These calculated values have been blurred a little, so none is exact

1. ZnO (P63mc), N_O–V_O complex, q = +1, wurtzite: approximate HSE06 energy barrier for diffusion (excluding formation) (within the (0 0 1) plane) 1.26 eV
2. sapphire (Al2O3), first-neighbour pair formed by a single Hf atom replacing Al and substitutional Zr on the Al site: approximate HSE06 (remark: some electrons of Hf_Al–Zr_Al(-3) may be the host's own) transition level for -2/-3 relative to the VBM 7.86 eV
3. rutile titania (P42/mnm, tetragonal), interstitial vanadium diffusion, +5 charge state: approximate DFT-HSE06 (remark: In r2SCAN a form with the displaced host atom further from the guest, or the host further rearranged, lies up to 0.3 eV below the lowest compact form) migration energy barrier along the [0 0 1] direction 0.32 eV
4. monoclinic HfO2, complex of S substituting for O and a F_i interstitial: approximate HSE06 (remark: S_O–F_i(+5) can rearrange into a lower defect; the host may rearrange around S_O–F_i(+5); S_O–F_i(+5) may not be converged; S_O–F_i(+3) can rearrange into a lower defect; S_O–F_i can rearrange into a lower defect; the host may rearrange around S_O–F_i(+3)) transition level for +5/+3 relative to the VBM 0.93 eV